Crystal & Theory & Remark & Formation energy [eV/atom] \\
\hline
amorphous Mo59Ta30Au11 & ML-r2SCAN & a learned potential made the glass & 0.23 \\
amorphous Si56Al36Y8 oxynitride with 22% N & ML-r2SCAN+rVV10 & a learned potential made the glass & -2.65 \\
amorphous Ti63Ba16Ge12Si9 oxide & ML-r2SCAN+rVV10 & a learned potential made the glass & -3.12 \\
(In$_{2}$O$_{3}$)$_{0.299}$(Al$_{2}$O$_{3}$)$_{0.276}$(SnO$_{2}$)$_{0.283}$(HfO$_{2}$)$_{0.142}$ glass & ML-r2SCAN+rVV10 & a learned potential made the glass & -2.44 \\
Ge$_{29}$Te$_{39}$Se$_{32}$ glass (at.%) & ML-r2SCAN+rVV10 & a learned potential made the glass & -0.06 \\
a-AlHfON (31.3 at.% Al, 11.6 at.% Hf, 30.8 at.% O and 26.3 at.% N) & ML-r2SCAN+rVV10 & a learned potential made the glass & -2.43 \\
Ga$_{24}$Si$_{18}$S$_{58}$ glass (at.%) & ML-r2SCAN+rVV10 & a learned potential made the glass & -0.60 \\
In$_{4}$Ge$_{17}$Sb$_{31}$Se$_{48}$ glass (at.%) & ML-r2SCAN+rVV10 & a learned potential made the glass & -0.14 \\
amorphous Zr74Bi13Te8Cr5 oxide & ML-r2SCAN+rVV10 & a learned potential made the glass & -3.13 \\
TiO$_{2}$–TeO$_{2}$ glass (81 mol% TiO$_{2}$, 19 mol% TeO$_{2}$) & ML-r2SCAN+rVV10 & a learned potential made the glass & -2.86 \\
Mo$_{70}$Au$_{23}$W$_{7}$ glass (at.%) & ML-r2SCAN & a learned potential made the glass & 0.34 \\
Fe$_{73}$S$_{27}$ glass (at.%) & ML-r2SCAN & a learned potential made the glass & -0.16 \\
amorphous Fe86B9Co5 & ML-r2SCAN & a learned potential made the glass & 0.08 \\
(ZrO$_{2}$)$_{0.478}$(BaO)$_{0.267}$(La$_{2}$O$_{3}$)$_{0.111}$(SiO$_{2}$)$_{0.144}$ glass & ML-r2SCAN+rVV10 & a learned potential made the glass & -3.53 \\
Fe$_{70}$Ta$_{11}$B$_{19}$ glass (at.%) & ML-r2SCAN & a learned potential made the glass & 0.03 \\
amorphous Sn83Zr17 oxide & ML-r2SCAN+rVV10 & a learned potential made the glass & -2.05 \\
Hf$_{32}$As$_{9}$Te$_{40}$S$_{19}$ glass (at.%) & ML-r2SCAN+rVV10 & a learned potential made the glass & -0.83 \\
As$_{32}$Sb$_{31}$Te$_{15}$Se$_{22}$ glass (at.%) & ML-r2SCAN+rVV10 & a learned potential made the glass & 0.01 \\
Ti$_{48}$Ca$_{35}$Fe$_{17}$ glass (at.%) & ML-r2SCAN & a learned potential made the glass & 0.23 \\
Ga$_{2}$O$_{3}$–SnO$_{2}$–In$_{2}$O$_{3}$ glass (55.7 mol% Ga$_{2}$O$_{3}$, 36.1 mol% SnO$_{2}$, 8.2 mol% In$_{2}$O$_{3}$) & ML-r2SCAN+rVV10 & a learned potential made the glass & -1.91 \\
Zr$_{17}$Te$_{11}$Se$_{14}$S$_{58}$ glass (at.%) & ML-r2SCAN+rVV10 & a learned potential made the glass & -0.54 \\
Hf$_{59}$W$_{26}$B$_{15}$ glass (at.%) & ML-r2SCAN & a learned potential made the glass & 0.03 \\
Zr$_{58}$H$_{42}$ glass (at.%, 1.916 g/cm3) & ML-r2SCAN+rVV10 & a learned potential made the glass & -0.40 \\
(Y$_{2}$O$_{3}$)$_{0.471}$(ZnO)$_{0.529}$ glass & ML-r2SCAN+rVV10 & a learned potential made the glass & -3.10 \\